| Compound | Theory | Remark | Work of separation [J/m²] |
|---|---|---|---|
| tetragonal PdSe(001)/monoclinic Ni3Sn4(100) stack | ML-r2SCAN+rVV10 | this method failed a lab check | 2.1 |